Machine-learning estimates, not calculations

compound	space group	system	functional	result
monoclinic hafnium oxide	-	zirconium on the hafnium site next to a vanadium interstitial	ML-predicted HSE06	E_bind ((Zr_Hf–vanadiumᵢ)× from Zr_Hf× + vanadiumᵢ×, positive means attraction) 0.12 eV
monoclinic zirconia	P2₁/c	Mg_Zr-Zn_Zr pair	ML-predicted HSE06	E_bind ((Mg_Zr–Zn_Zr)′′′′ from Mg_Zr′′ + Zn_Zr′′, positive means attraction) -0.53 eV
corundum (alumina)	-	Cd_Al-Fe_Al pair	ML-HSE06	E_bind ((Cd_Al–Fe_Al)• from Cd_Al× + Fe_Al•, positive means attraction) 0.7 eV
β-gallium oxide	C2/m	Sc_Ga-W_Ga pair	ML-predicted HSE06	E_bind ((Sc_Ga–W_Ga)• from Sc_Ga× + W_Ga•, positive means attraction) 0.04 eV
beta-silicon nitride	P6₃/m	Sn_Si-Y_Si pair	surrogate HSE06	E_bind ((Sn_Si–Y_Si)• from Sn_Si× + Y_Si•, positive means attraction) 0.2 eV
germanium	-	F_Ge-Liᵢ pair	surrogate HSE06	E_bind ((F_Ge–Liᵢ)•• from F_Ge• + Liᵢ•, positive means attraction) 0.54 eV
zircon-type hafnium silicate	-	Sn_Si-Feᵢ pair	surrogate HSE06	E_bind ((Sn_Si–Feᵢ)′′′′ from Sn_Si′′ + Feᵢ′′, positive means attraction) -0.25 eV
α-quartz SiO2	P3221	C on Si's site next to Cd on Si's site	ML-HSE06	E_bind (p-type limit, EF = Ev, positive means attraction) 0.9 eV